Estimates, from a fitted model

For each compound: ML-estimated hardness [GPa]; ML-estimated thermal conductivity [W/(m K)]; ML-estimated melting point [K]
SnC₅ | 33.6 114 1564
HfAu2 | 2.21 10.9 2014
Ti₀.₅₆Mo₀.₄₄C | 30.0 32.0 2920
Pd₃S₄ | 2.91 8.1 1103
Pt₀.₉₇Pd₀.₀₃ | 0.65 66 1981
Ti₀.₉Mo₀.₁C | 31.2 29.2 3058
AgCeEuS₃ | 1.93 1.12 1610
strontium tetrasulfide | 1.53 1.22 848
Co₃GdC | 6.4 8.9 1637
CrHf₂C | 9.0 15.2 2295
NiV₇ | 5.3 18.9 1665
BiIr3Tb | 4.90 7.9 1954
TiGe1.9Al0.1 | 6.1 17.5 1435
Yb₂O₅ | 7.8 3.18 1756
Sr₂C | 1.93 3.31 1371
NbTb₂LaO₇ | 7.9 0.90 2272